| Formula | Theory | Density ρ [g cm⁻³] |
|---|---|---|
| amorphous S oxynitride with 19% N | an ML model of a learned potential | 3.00 |
| amorphous Mg0.5Si0.25Y0.16Ti0.09O1.42 | an ML model of a learned potential | 3.40 |
| non-crystalline Si-La-Ta-O (cation ratio Si:La:Ta = 67:27:6) | an ML model of a learned potential | 3.71 |
| amorphous S0.38Ga0.36Ge0.18Te0.08 | an ML model of a learned potential | 4.02 |
| amorphous Mg0.53Si0.27Al0.2O1.37 | an ML model of a learned potential | 2.76 |
| amorphous Si0.54La0.4Al0.06O1.77 | an ML model of a learned potential | 4.10 |
| amorphous Mg47As43Y10 oxynitride with 40% N | an ML model of a learned potential | 3.90 |
| amorphous Si0.72Al0.23La0.05O1.86 | an ML model of a learned potential | 2.50 |
| amorphous yttrium silicon oxynitride (Si/(Y+Si) = 0.41, N/(N+O) = 0.18) | an ML model of a learned potential | 4.29 |
| amorphous Si0.5Al0.37La0.13O1.75 | an ML model of a learned potential | 3.01 |
| amorphous Ga0.8Bi0.14Sb0.06 | an ML model of a learned potential | 5.16 |
| amorphous Se0.84As0.16 | an ML model of a learned potential | 4.14 |
| amorphous As84Sr16 oxide | an ML model of a learned potential | 3.77 |
| amorphous As18Ge7S75 | an ML model of a learned potential | 2.50 |
| amorphous Te0.56As0.38Se0.06 | an ML model of a learned potential | 5.34 |
| amorphous Ge0.32Se0.26Si0.24S0.18 | an ML model of a learned potential | 3.47 |
| amorphous Se0.58As0.23Ga0.19 | an ML model of a learned potential | 4.47 |
| amorphous Si57Sr38Ta5 oxynitride with 36% N | an ML model of a learned potential | 3.80 |
| amorphous As0.61S0.28Ga0.11 | an ML model of a learned potential | 4.05 |
| amorphous Se0.62Ge0.28Si0.1 | an ML model of a learned potential | 3.97 |
| amorphous Se0.63Ge0.32Ga0.05 | an ML model of a learned potential | 4.25 |
| amorphous silicon scandium tantalum oxynitride (Sc/(Si+Sc+Ta) = 0.09, Ta/(Si+Sc+Ta) = 0.06, N/(N+O) = 0.29) | an ML model of a learned potential | 2.99 |
| amorphous La68Si32 oxynitride with 32% N | an ML model of a learned potential | 5.42 |
| amorphous silicon aluminum oxynitride (Al/(Si+Al) = 0.33, N/(N+O) = 0.07) | an ML model of a learned potential | 2.43 |
| amorphous Sb51Al49 oxynitride with 29% N | an ML model of a learned potential | 4.44 |
| amorphous Si0.7Sc0.26Mg0.04O1.83 | an ML model of a learned potential | 2.54 |
| amorphous silicon magnesium oxynitride (Mg/(Si+Mg) = 0.21, N/(N+O) = 0.14) | an ML model of a learned potential | 2.48 |
| amorphous silicon titanium oxynitride (Ti/(Si+Ti) = 0.45, N/(N+O) = 0.23) | an ML model of a learned potential | 3.16 |
| amorphous Cd50Y30Si12Ti8 oxide | an ML model of a learned potential | 4.62 |
| amorphous Sb85Y15 oxynitride with 26% N | an ML model of a learned potential | 5.17 |
| amorphous Ge24S48Se28 | an ML model of a learned potential | 2.90 |
| amorphous Si87Y13 oxide | an ML model of a learned potential | 2.52 |